Approximate values: calculated results with some random noise added.

We consider the zirconium-hafnium pair (Zr<sub>Al</sub>–Hf<sub>Al</sub>) in alpha-Al<sub>2</sub>O<sub>3</sub> (R-3c), for which the approximate HSE binding energy (energy cost of separating the pair) for neutral pair from neutral constituents is about 1.96 eV.
For a system consisting of the lithium-boron pair (Li<sub>Al</sub>–B<sub>Al</sub>) in 2H-AlN (remark: the host may rearrange around B_Al–Li_Al(+1)), the approximate HSE (+/0) donor level below the conduction band is 5.22 eV.
For a system consisting of orthorhombic P (010) contacted by tetragonal WSi<sub>2</sub> (001) (remark: this method failed a lab check: a barrier's change between two metals on one substrate), the approximate r2SCAN+rVV10 with HSE06 band edges hole barrier height is 0.0 eV.
Checked the approximate HSE binding energy (energy cost of separating the pair) for n-type limit, E<sub>F</sub> = E<sub>c</sub> for the oxygen-boron pair (O<sub>N</sub>–B<sub>Si</sub>) in Si<sub>2</sub>N<sub>2</sub>O (Cmc2<sub>1</sub>) (remark: some electrons of O_N(-3) may be the host's own) and got about -0.9 eV.
Q: What is the approximate HSE ΔE (interface interstitial minus main interface site) for interfacial Br_i in Si<sub>0.5</sub>Ge<sub>0.5</sub>/Si(110) (areal density 1.19 × 10¹⁴ cm⁻²) (remark: another sort of site lies lower; the alloy is an ordered stand-in)? A: about -0.02 eV.
Method: approximate r²SCAN; property: interface segregation energy with respect to a bulk-like site in InP; structure: substitutional B on the Ga or In site at the In<sub>0.5</sub>Ga<sub>0.5</sub>As/InP(001) heterointerface (areal density 1.43 × 10¹⁴ cm⁻²); value: -0.1 eV.
The approximate HSE result for the binding energy (energy cost of separating the pair) for neutral pair from neutral constituents of the vacancy-magnesium pair (V<sub>O</sub>–Mg<sub>Zn</sub>) in InGaZnO<sub>4</sub> (P2/m, atomically ordered alloy) is -0.23 eV.
Q: What is the approximate r²SCAN (−/2−) double acceptor level above the valence band for the niobium-magnesium pair (Nb<sub>Zr</sub>–Mg<sub>Zr</sub>) in monoclinic ZrO<sub>2</sub>? A: about 3.83 eV.
Property: (−/3−) transition level above the valence band; system: the copper-calcium pair (Cu<sub>i</sub>–Ca<sub>Hf</sub>) in m-HfO<sub>2</sub>; approximate r²SCAN value: 4.3 eV.
If you need the metastable (4+/3+) transition level above the valence band for the sulfur-nitrogen pair (S<sub>O</sub>–N<sub>O</sub>) in m-HfO<sub>2</sub> (remark: the host may rearrange around N_O–S_O(+3); a level of N_O–S_O may be missing), approximate HSE gives about 1.32 eV.
Checked the approximate HSE binding energy (energy cost of separating the pair) for p-type limit, E<sub>F</sub> = E<sub>v</sub> for the magnesium-fluorine pair (Mg<sub>Al</sub>–F<sub>O</sub>) in alpha-Al<sub>2</sub>O<sub>3</sub> and got 0.2 eV.
